Machine-learning estimates, not calculations

We ran ML-HSE06 on As replacing an O atom next to Li replacing a Ga atom in β-Ga2O3 and found that its binding energy of the +1 complex is 3.74 eV.

We ran surrogate HSE06 on As substituting for Ga in the first coordination shell of a single Cd atom replacing Ga in wurtzite GaN and found that its association energy for As_Ga(0) + Cd_Ga(-1) → As_Ga–Cd_Ga(-1) is 0.25 eV.

When P on Hf's site next to interstitial O in polar orthorhombic HfO2 is calculated with ML-predicted HSE06, the binding energy, neutral complex from neutral partners is 2.55 eV.

When the 1NN complex of substitutional Hf on the Ti site with Sc on the Ti sublattice in anatase TiO2 is calculated with surrogate HSE06, the binding energy (positive if they attract) (Hf_Ti(0) + Sc_Ti(+1) → Hf_Ti–Sc_Ti(+1)) is 0.03 eV.

When the first-neighbour pair formed by a single Ba atom replacing Si and the Si vacancy in Si-I is calculated with ML-HSE06, the stabilization energy of the pair in Ba_Si(0) + v_Si(-1) → Ba_Si–v_Si(-1) is 4.5 eV.

When Sb at a site normally held by W directly beside Sc on the W sublattice in 2H-WS2 in P63/mmc is calculated with ML-estimated HSE06, the neutral-state association energy is -0.1 eV.

When Re on Al's site next to Zr on Al's site in α-Al2O3 is calculated with ML-predicted HSE06, the binding energy associated with Re_Al(-1) + Zr_Al(-1) → Re_Al–Zr_Al(-2) is 1.69 eV.

We ran ML-predicted HSE06 on the Cu_Si-Co_i complex in 4H-SiC and found that its energy gain upon Cu_Si(-2) + Co_i(+1) → Cu_Si–Co_i(-1) is 2.11 eV.

We ran ML-estimated HSE06 on one Be atom in place of a host La atom as a nearest neighbour of B on the La sublattice in A-La2O3 and found that its binding energy (positive if they attract) (B_La(0) + Be_La(-1) → B_La–Be_La(-1)) is 0.39 eV.

We ran ML-predicted HSE06 on Ta on Al's site next to Ta on Al's site in wurtzite AlN and found that its fixed-charge binding energy for Ta_Al(-1) + Ta_Al(0) → Ta_Al–Ta_Al(-1) is 1.74 eV.

We ran ML-estimated HSE06 on a complex of Fe on the In sublattice and substitutional Ta on the In site at nearest-neighbour separation in bixbyite In2O3 in Ia-3 and found that its binding energy in the neutral charge state is 1.14 eV.